Estimates for ideal, clean interfaces

Q: What does surrogate r²SCAN+rVV10 give for orthorhombic perovskite-type LaScO$_{3}$(010) with an Al(111) overlayer (remark: this method failed a lab check: a work of adhesion's change between two substrates)?
A: The interfacial cleavage energy is 1.36 J/m².

Q: What does surrogate r²SCAN+rVV10 give for Im-3m Nb(100) on R-3c Cr2O3(10-11) (remark: this method failed a lab check: work of separation)?
A: The work of separation (WoS) is 3.39 J/m².

Task: estimate the surrogate r²SCAN+rVV10 result for orthorhombic IrSi(011) deposited on cubic KCl(100) (remark: this method failed a lab check: work of separation).
Answer: work of separation (WoS) 0.44 J/m²

Task: estimate the surrogate r²SCAN+rVV10 result for P-6m2 WC(11-20) on Fm-3m Pt(100).
Answer: work of separation (WoS) 5.72 J/m²

Q: What does surrogate r²SCAN+rVV10 give for cubic ZrRu(111) deposited on cubic RuS$_{2}$(100) (remark: this method failed a lab check: work of separation)?
A: The work of separation (WoS) is 2.94 J/m².

Q: What does surrogate r²SCAN+rVV10 give for cubic BaZrO$_{3}$(110) deposited on cubic FeSi(110)?
A: The work of separation (WoS) is 1.89 J/m².

Task: estimate the surrogate r²SCAN+rVV10 result for Pm-3m FeNi3(110) on Pm-3m HfRu(100).
Answer: work of separation (WoS) 4.42 J/m²

Task: estimate the surrogate r²SCAN+rVV10 result for triclinic Ca$_{2}$V$_{2}$O$_{7}$(001) deposited on cubic TlBr(110).
Answer: work of separation (WoS) 0.52 J/m²

Q: What does surrogate r²SCAN+rVV10 give for rock-salt HoS(100) deposited on rhombohedral LiPb(11$\bar{2}$0)?
A: The work of separation (WoS) is 0.87 J/m².

Q: What does surrogate r²SCAN+rVV10 give for Pm-3m Fe4N(110) on F-43m BAs(110) (remark: this method failed a lab check: work of separation)?
A: The work of separation (WoS) is 2.52 J/m².

Q: What does surrogate r²SCAN+rVV10 give for hexagonal Tc(0001) deposited on anti-ThCr2Si2-type La$_{2}$BiO$_{2}$(101)?
A: The work of separation (WoS) is 2.04 J/m².

Task: estimate the surrogate r²SCAN+rVV10 result for fcc Au(100) deposited on orthorhombic Ru$_{4}$Si$_{3}$(001).
Answer: work of separation (WoS) 2.81 J/m²

Q: What does surrogate r²SCAN+rVV10 give for B$_{27}$-TiB(001) deposited on orthorhombic Ti$_{9}$Se$_{2}$(010)?
A: The work of separation (WoS) is 3.47 J/m².

Q: What does surrogate r²SCAN+rVV10 give for Ibam V6Si5(110) on Fd-3m ZrW2(111)?
A: The work of separation (WoS) is 5.3 J/m².

Q: What does surrogate r²SCAN+rVV10 give for P4/mmm SrNb4O6(001) on I-4 Zr3Te(100)?
A: The work of separation (WoS) is 1.93 J/m².

Q: What does surrogate r²SCAN+rVV10 give for tetragonal RbN$_{3}$(001) deposited on cubic NaF(100)?
A: The work of separation (WoS) is 0.18 J/m².